RbBiO3 [Fd-3m] by ML-r²SCAN with spin–orbit coupling -> VB spin splitting 0.00 meV
triclinic TlGaPbCl$_9$ [#2] by ML-r²SCAN with spin–orbit coupling -> VB spin splitting 0.00 meV
orthorhombic C$_2$H$_8$B$_2$F$_6$BeNO [#63] by ML-r²SCAN with spin–orbit coupling -> VB spin splitting 0.00 meV
monoclinic CsKZnF$_4$ [#11] by ML-r²SCAN with spin–orbit coupling -> VB spin splitting 0.00 meV
Fr3Ca2I2Br5 [I4/mmm] by ML-r²SCAN with spin–orbit coupling -> VB spin splitting 0.00 meV
rhombohedral CoBiO$_3$ [#148] by ML-r²SCAN with spin–orbit coupling -> VB spin splitting 0.00 meV
tetragonal SrCsSeF [#129] by ML-r²SCAN with spin–orbit coupling -> VB spin splitting 0.00 meV
triclinic Ba$_3$Sr$_2$Ca$_3$F$_{16}$ [#2] by ML-r²SCAN with spin–orbit coupling -> VB spin splitting 0.00 meV
hexagonal La$_3$MgAlS$_7$ [#173] by ML-r²SCAN with spin–orbit coupling -> VB spin splitting 5.54 meV
Na3ScBi2Te6 [C2/m] by ML-r²SCAN with spin–orbit coupling -> VB spin splitting 0.00 meV
Sn(OSeAs)F [Pc] by ML-r²SCAN with spin–orbit coupling -> VB spin splitting 7.63 meV
Li3TeS3F [R3m] by ML-r²SCAN with spin–orbit coupling -> VB spin splitting 0.40 meV